Estimates, from a fitted model

ML-estimated out-of-plane lattice constant [angstroms]:
tetragonal Co0.26Sn0.74O2 (P42/mnm): 6.89
tetragonal Na2Ca2Nb3O10 (I4/mmm): 19.57
tetragonal Zr4PdSb2 (I4/mcm): 5.55
hexagonal CaIn2Sb2 (P63/mmc): 16.85
rhombohedral Ce0.9Y0.1 (R-3m): 11.38
Ta1.03Ti1.97Al0.77C2 (P63/mmc): 19.95
tetragonal Pd0.08Fe4.92PB2 (I4/mcm): 10.83
SiMg2Ni9 (R-3m): 12.23
hexagonal La5H3Cl (P63/mcm): 8.78
hexagonal HoPPt (P-6m2): 5.95
hexagonal TiMnP (P-62m): 3.190
rhombohedral BiCo3SeSnTe (R-3m): 16.46
hexagonal Rb3Sc2Cl9 (P63/mmc): 13.61
tetragonal lead bromide iodide (PbIBr) (P4/nmm): 9.26
hexagonal RbP4FO6 (P6/mmm): 8.16
hexagonal P2Tl (P-62m): 6.35